Estimates, from a fitted model

The ML-estimated E_g of CrSI, for what it's worth, is 1.19 eV.
The ML-estimated E_g of Sr0.6Ag0.4LuCuTe3, for what it's worth, is 1.39 eV.